Approximate values: calculated results with some random noise added.

The double acceptor level (−1/−2) below Ec for the V(Ge)–Oᵢ complex in diamond-cubic germanium, according to approximate HSE06, is 0.21 eV.
For C on O's site next to F on O's site in bixbyite In2O3 (Ia-3) (remark: the host may rearrange around C_O–F_O(+5); C_O–F_O(+5) may not be converged), the approximate HSE06 transition level (+5/+3) below Ec is about 0.67 eV.
For the Be(Ga)–N(O) complex in beta-gallia (remark: Be_Ga–N_O(+4) has rearranged away from the named sites; Be_Ga–N_O(+4) may not be converged; the host may rearrange around Be_Ga–N_O(+3); the host may rearrange around Be_Ga–N_O(+4)), approximate HSE06 gives the transition level (+4/+3) below Ec as about 2.62 eV.
The approximate HSE06 triple donor level (+3/+2) below Ec for the F(O)–W(Hf) complex in monoclinic ordered Hf₀.₅Zr₀.₅O₂ (#7, chemically ordered alloy) is about 2.6 eV.
